Machine-learning estimates, not calculations

compound	space group	case	functional	remark	result
α-Al2O3	-	Al on O's site next to Y on Al's site	ML-HSE06	-	binding energy with pair and constituents neutral 0.72 eV
zinc-blende GaAs	-	F_As-Te_As complex	ML-predicted HSE06	-	binding energy of the +1 complex 0.59 eV
ZnO	P63mc	As migration by the interstitial mechanism, wurtzite, charge +5	surrogate HSE06	-	diffusion barrier 2.05 eV
rutile GeO2	-	O monovacancy adjacent to a single Ba atom replacing Ge	ML-predicted HSE06	shallow levels aren't counted	(+2/+1) level measured from the valence band maximum 0.77 eV
SiC	F-43m	Cl migration by the vacancy mechanism, 3C, on Si's site, paired with a vacancy of Si, charge -2	surrogate r2SCAN	-	hopping barrier for long-range diffusion 4.26 eV
diamond (C)	-	Nb-on-C substitution next to the Ga_C substitutional defect	ML-predicted HSE06	-	binding energy of the complex formed via Ga_C(+1) + Nb_C(+1) → Ga_C–Nb_C(+2) 2.1 eV
rhombohedral LaAlO3	R-3c	nearest-neighbor pair of substitutional potassium on the aluminum sublattice and barium on the lanthanum site	surrogate HSE06	-	binding energy of the complex formed via Ba_La(-1) + K_Al(+2) → Ba_La–K_Al(+1) 0.59 eV
cubic Y$_2$O$_3$	-	complex formed by vanadium in an interstitial position and fluorine replacing oxygen	surrogate HSE	shallow levels aren't counted	transition level above valence band (+3/+2) 3.03 eV
polar orthorhombic HfO2	-	Ta_Hf substitutional defect next to the Mn interstitial	ML-predicted HSE06	-	binding energy of the -7 complex -0.08 eV
HfZrO4	Pc	single Mn atom replacing Hf paired with the Te-on-O substitution at nearest-neighbour distance, an ordered alloy	ML-HSE06	-	charge-conserving binding energy for Mn_Hf(-3) + Te_O(0) → Mn_Hf–Te_O(-3) 1.19 eV
rutile TiO2	-	Mg_Ti substitution paired with a Li_i interstitial	ML-predicted HSE06	-	binding energy (positive if they attract) (Fermi level at mid-gap) 0.18 eV
MgO	Fm-3m	migration of interstitial Co, rock-salt, charge +3	surrogate r2SCAN	-	hopping barrier for long-range diffusion 1.01 eV
alpha-Ge	-	Au on Ge's site next to interstitial H	surrogate HSE06	-	binding energy (positive if they attract) (Au_Ge(-1) + H_i(-1) → Au_Ge–H_i(-2)) 1.02 eV
α-GaN	-	1NN complex of the N_i defect with the Co interstitial	ML-predicted HSE06	shallow levels aren't counted	E(+3/+2) − E_VBM 0.6 eV
m-ZrO2	-	complex of Mn on the Zr sublattice and Sc on the Zr sublattice at nearest-neighbour separation	ML-predicted HSE06	shallow levels aren't counted	thermodynamic charge transition level (0/-1) from the valence band 1.3 eV
β-Si3N4	-	nearest-neighbor pair of P replacing a N atom and a Ge atom occupying a Si site	surrogate HSE06	-	association energy for Ge_Si(0) + P_N(0) → Ge_Si–P_N(0) 0.3 eV
zinc-blende BAs	-	gallium at an arsenic site paired with a lithium atom at an interstitial site	estimated HSE06	-	reaction energy gain for Ga_As(-1) + Li_i(+1) → Ga_As–Li_i(0) 0.83 eV
β-Ga2O3	-	Li on Ga's site next to Mo on Ga's site	estimated HSE06	-	complex binding energy for total charge +1 2.23 eV
silicon	-	Sb_Si-Se_Si complex	ML-estimated HSE06	-	pair binding energy (Sb_Si(+1) + Se_Si(0) → Sb_Si–Se_Si(+1)) 0.65 eV
bixbyite In2O3	Ia-3	As replacing an In atom next to Mg replacing an In atom	ML-HSE06	-	complex binding energy with E_F at the conduction band's bottom 0.32 eV
zinc-blende CdTe	-	F on the Te sublattice in the first coordination shell of one S atom in place of a host Te atom	ML-estimated HSE06	shallow levels aren't counted	+1/-1 level, VBM-referenced 1.46 eV
fluorite CaF2	-	potassium on the calcium site beside hafnium at a calcium site	ML-HSE06	-	binding energy (Fermi level at mid-gap) 1.01 eV
hafnon, HfSiO4	-	Ge on Hf's site next to interstitial N	ML-estimated HSE06	-	association energy for Ge_Hf(0) + N_i(-1) → Ge_Hf–N_i(-1) 0.93 eV
2H-WSe2	-	first-neighbour pair formed by the F_Se substitutional defect and the Mg-on-W substitution	ML-predicted HSE06	-	complex binding energy, F_Se(+1) + Mg_W(-2) → F_Se–Mg_W(-1) 2.17 eV
ZnTe	F-43m	F occupying one Te site paired with the Zn vacancy at nearest-neighbour distance	ML-predicted HSE06	-	binding energy (positive if they attract) (F_Te(+1) + v_Zn(-2) → F_Te–v_Zn(-1)) 1.27 eV
InGaZnO4	P2/m	single B atom replacing Ga directly beside one Mg atom in place of a host Zn atom, an ordered alloy	ML-estimated HSE06	-	binding energy (positive if they attract) (B_Ga(0) + Mg_Zn(0) → B_Ga–Mg_Zn(0)) 0.09 eV
hexagonal La2O3	-	substitutional S on the O sublattice beside Al on the La site	ML-predicted HSE06	-	energy released by the reaction Al_La(0) + S_O(0) → Al_La–S_O(0) 1.01 eV